Properties predicted by machine learning for materials that may not exist (not calculations)

We ran ML-r²SCAN on Ag₄Ba₂Y₃ (C2/m) and found that its density is 5.89 g/cm³.
When Al₂MnI₂Cl₆ (C2/m) is calculated with ML-r2SCAN+U+rVV10, the density is 2.78 g/cm³.
When Ca6Zn3W3SeO2 (Cmm2) is calculated with ML-r²SCAN, the density is 6.00 g/cm³.
When Ti₅Hf₆C₁₀ (P6̄m2) is calculated with ML-r²SCAN, the density is 9.4 g/cm³.